# Predictions of a model fitted to DFT (not first-principles results)

compound, symmetry, case, theory, remark, result
ordered CaTe0.5S0.5, "R-3m, No. 166", -, ML-r2SCAN+rVV10, -, E_f -2.15 eV atom⁻¹
Pt4Pd10Zn3Ti4Ba16, "P21/m, No. 11", (10-1) surface plane, an ML model of the study of adsorption in HSE06 (starting from r2SCAN+rVV10's structures), -, HSE06 adsorption energy of H -0.58 eV
MnZn4Te4S, "I-4, No. 82", (210) surface plane, ML-r²SCAN, -, surface energy per unit area 0.39 J m-2
amorphous Sn38Ta29In20Sc13 oxide, -, -, ML-r2SCAN+rVV10, a learned potential made the glass, mass density (ρ) 6.88 g cm⁻³
amorphous SnMgO3 on GaN, -, -, ML-r2SCAN with hybrid band edges, a learned potential made the glass; this method failed a lab check, electron barrier from GaN into SnMgO3 -0.51 eV
non-crystalline GeAsSe (atomic ratio Ge:As:Se = 43:30:27), -, -, ML-r2SCAN with HSE06's shift, a learned potential made the glass; this method failed a lab check, estimated Tauc optical gap 0.61 eV
R-3m Al4C3(0001) on F-43m BAs(111)B, -, -, ML-r2SCAN+rVV10 with HSE06 band edges, -, hole barrier from Al4C3 into BAs -1.48 eV
SrAg2Se2, I41/amd, -, ML-r²SCAN, -, high-frequency dielectric constant ε_∞ (r2SCAN) 6.15